A fitted model's guesses for real and hypothetical materials (not calculations).

an ML model of a dielectric-dependent hybrid with spin–orbit coupling run on β-Al0.75In0.5Ga0.75O3–β-(AlxGa1−x)2O3 (x = 0.375) heterointerface, (010) orientation, at the in-plane lattice constant of β-AlGaO3 (remark: this method failed a lab check) finished: VBO (β-Al0.75In0.5Ga0.75O3 relative to β-Al0.75Ga1.25O3) = 0.1 eV
an ML model of a dielectric-dependent hybrid with spin–orbit coupling run on PbSnO3–KNbO3 heterointerface, (001) orientation, at the in-plane lattice constant of NdScO3 (remark: this method failed a lab check) finished: VBO (PbSnO3 relative to KNbO3) = 0.4 eV
an ML model of a dielectric-dependent hybrid with spin–orbit coupling run on β-Al1.25In0.5Ga0.25O3–β-AlxIn1−xGaO3 (x = 0.75) heterointerface, (010) orientation, at the in-plane lattice constant of β-Ga2O3 (remark: this method failed a lab check) finished: VBO (β-Al1.25In0.5Ga0.25O3 relative to β-Al0.75In0.25GaO3) = -0.2 eV
an ML model of a dielectric-dependent hybrid with spin–orbit coupling run on Sr0.5Ca0.5TiO3/PbHfO3 on PbHf0.5Ti0.5O3(001) (remark: this method failed a lab check) finished: VBO (Sr0.5Ca0.5TiO3 relative to PbHfO3) = -0.6 eV
an ML model of a dielectric-dependent hybrid with spin–orbit coupling run on Ba0.5Pb0.5ZrO3/YInO3 on CaZrO3(001) (remark: this method failed a lab check) finished: VBO (Ba0.5Pb0.5ZrO3 relative to YInO3) = 0.4 eV
an ML model of a dielectric-dependent hybrid with spin–orbit coupling run on β-AlxIn1−xGaO3 (x = 0.75)–β-(InxGa1−x)2O3 (x = 0.25) heterointerface, (−201) orientation, at the in-plane lattice constant of β-Al0.25Ga1.75O3 (remark: this method failed a lab check) finished: VBO (β-Al0.75In0.25GaO3 relative to β-In0.5Ga1.5O3) = -0.3 eV
an ML model of a dielectric-dependent hybrid with spin–orbit coupling run on β-AlIn0.5Ga0.5O3/β-Al0.75Ga1.25O3 on β-Ga2O3(−201) (remark: this method failed a lab check) finished: VBO (β-AlIn0.5Ga0.5O3 relative to β-Al0.75Ga1.25O3) = 0.3 eV
an ML model of a dielectric-dependent hybrid with spin–orbit coupling run on β-Al1.25In0.5Ga0.25O3–β-(InxGa1−x)2O3 (x = 0.25) heterointerface, (−201) orientation, at the in-plane lattice constant of β-Al0.75In0.25GaO3 (remark: this method failed a lab check) finished: VBO (β-Al1.25In0.5Ga0.25O3 relative to β-In0.5Ga1.5O3) = -0.2 eV
an ML model of a dielectric-dependent hybrid with spin–orbit coupling run on β-In0.25Ga1.75O3/β-Al1.5Ga0.5O3 on β-Al1.25Ga0.75O3(010) (remark: this method failed a lab check) finished: VBO (β-In0.25Ga1.75O3 relative to β-Al1.5Ga0.5O3) = 0.2 eV
an ML model of a dielectric-dependent hybrid with spin–orbit coupling run on AgNbO3–SrHfO3 heterointerface, (001) orientation, at the in-plane lattice constant of KTa0.5Nb0.5O3 (remark: this method failed a lab check) finished: VBO (AgNbO3 relative to SrHfO3) = 1.2 eV
an ML model of a dielectric-dependent hybrid with spin–orbit coupling run on LaxY1−xScO3 (x = 0.5)–Ba0.5Sr0.5Zr0.25Ti0.75O3 heterointerface, (001) orientation, at the in-plane lattice constant of SrSnO3 (remark: this method failed a lab check) finished: VBO (La0.5Y0.5ScO3 relative to Ba0.5Sr0.5Zr0.25Ti0.75O3) = -0.2 eV
an ML model of a dielectric-dependent hybrid with spin–orbit coupling run on LaGaO3–BaTiO3 heterointerface, (001) orientation, at the in-plane lattice constant of PbTiO3 (remark: this method failed a lab check) finished: VBO (LaGaO3 relative to BaTiO3) = -0.3 eV